Estimated by a model fitted to DFT

Formula & Method & Remark & Result \\
\hline
hexagonal GaN(11$\bar{2}$0) covered by RbO(011) & ML-predicted r2SCAN+rVV10 & - & ideal work of separation (W$_{sep}$) 0.5 J/m² \\
Fm-3m MgO(100) on I-4 ZnIn2Se4(001) & ML-predicted r2SCAN+rVV10 & - & ideal work of separation (W$_{sep}$) 0.65 J/m² \\
SrCaSi(001) covered by Ru(10$\bar{1}$0) & ML-predicted r2SCAN+rVV10 & this method failed a lab check: work of separation & ideal work of separation (W$_{sep}$) 2.88 J/m² \\
La$_{2}$BiO$_{2}$(103) covered by MoSi$_{2}$(001) & ML-predicted r2SCAN+rVV10 & - & ideal work of separation (W$_{sep}$) 1.51 J/m² \\
AlN(11$\bar{2}$0) covered by Ta$_{5}$N$_{6}$(10$\bar{1}$0) & ML-predicted r2SCAN+rVV10 & this method failed a lab check: work of separation & ideal work of separation (W$_{sep}$) 3.17 J/m² \\
SrNbO$_{3}$(010) covered by TaAs(001) & ML-predicted r2SCAN+rVV10 & - & ideal work of separation (W$_{sep}$) 1.15 J/m² \\
BaSO$_{4}$(100) covered by La(001) & ML-predicted r2SCAN+rVV10 & this method failed a lab check: a work of adhesion's change between two substrates & separation work 0.92 J/m² \\
Fm-3m Ar(100) on R-3m Cs2O(0001) & ML-predicted r2SCAN+rVV10 & - & ideal work of separation (W$_{sep}$) 0.12 J/m² \\
Sr(0001) covered by Zr$_{3}$O(0001) & ML-predicted r2SCAN+rVV10 & - & ideal work of separation (W$_{sep}$) 1.77 J/m² \\
SrGeO$_{3}$(11$\bar{1}$) covered by SrH$_{2}$(100) & ML-predicted r2SCAN+rVV10 & - & ideal work of separation (W$_{sep}$) 0.82 J/m² \\
RbTbSe$_{2}$(11$\bar{2}$0) covered by CaAg(010) & ML-predicted r2SCAN+rVV10 & this method failed a lab check: work of separation & ideal work of separation (W$_{sep}$) 0.89 J/m² \\
Fm-3m Ag(111) on P4/nmm ZrSiS(001) & ML-predicted r2SCAN+rVV10 & - & ideal work of separation (W$_{sep}$) 0.93 J/m² \\
MnTiO$_{3}$(0001) covered by SiO$_{2}$(101) [P4$_{1}$2$_{1}$2] & ML-predicted r2SCAN+rVV10 & - & ideal work of separation (W$_{sep}$) 1.91 J/m² \\
IrGe(101) covered by SrPd$_{5}$(10$\bar{1}$0) & ML-predicted r2SCAN+rVV10 & - & ideal work of separation (W$_{sep}$) 3.12 J/m² \\
ZnAl$_{2}$Te$_{4}$(100) covered by PbZrO$_{3}$(001) & ML-predicted r2SCAN+rVV10 & - & ideal work of separation (W$_{sep}$) 0.35 J/m² \\
Li(110) on MoC(10−10) (tungsten carbide structure) & ML-predicted r2SCAN+rVV10 & this method has passed no lab check, and failed one on pairs that react & separation work 2.97 J/m² \\